formula & space group & case & functional & remark & result \\
\hline
Sr6Cd3Ga8Cu (10-11) & P3 & - & ML-r2SCAN meta-GGA & - & surface energy 0.70 J/m2 \\
KTlYGaSe4 & P2/m & - & ML-r2SCAN meta-GGA & - & shear modulus 16.3 GPa \\
LaPb3–4H-SiC(0001) interface & - & - & ML-r2SCAN with HSE06 band edges & this method failed a lab check & electron barrier 1.37 eV \\
AgCd2GaS4 & P2 & - & ML-DD-RSH-CAM with spin-orbit coupling & - & predicted band gap 2.73 eV \\
InCu7Hg7Po14 (10-10) & P-3m1 & - & ML-r2SCAN meta-GGA & - & work function 4.69 eV \\
Sr3Ge2O7 & P21/m & - & ML-r2SCAN+rVV10 & - & hole mass 6.2 m_e \\
InGaAs (75% In)–InAsP (81.25% P) heterointerface, strained to GaAs (001) & - & - & ML-HSE06 + spin-orbit coupling & this method failed a lab check & electron barrier from the first layer into the second 0.31 eV \\
crystalline NbLuC2 gate on a-Al2O3, with 2 interfacial O atoms per nm² & - & - & ML-r2SCAN meta-GGA & a learned potential made the glass & unrelaxed work of separation 3.20 J/m² \\
Li3LaN2 & I-42d & - & ML-HSE06 hybrid DFT & - & predicted band gap 2.50 eV \\
Be(0001)–SrF2(111) interface & - & - & ML-r2SCAN+rVV10 & this method failed a lab check & work of separation 0.44 J/m² \\
Cs3GdF7 & P1 & - & ML-r2SCAN+U & - & hole mass 12.2 m_e \\
MoSe2(0001) (P63/mmc)/Al4C3(0001) (R-3m) junction & - & - & ML-r2SCAN+rVV10 with HSE06 band edges & - & valence offset (film less substrate) -0.43 eV \\
BaLaCuSe3 & Pnma & at a temperature of 300 K & ML-r2SCAN+rVV10 & - & isotopically pure lattice thermal conductivity 1.61 W/(m K) \\
Ni8ReSe15 & P1 & - & ML-r2SCAN+rVV10 & - & shear modulus 30.6 GPa \\
a-Ta0.36Ti0.29Te0.28Nb0.07O2.215 & - & - & ML-r2SCAN with HSE06's shift & a learned potential made the glass; this method failed a lab check & predicted Tauc gap 3.96 eV \\
Ba2Zr2Sc5Os10Au3 & Cm & - & ML-r2SCAN meta-GGA & - & formation energy -0.41 eV/atom \\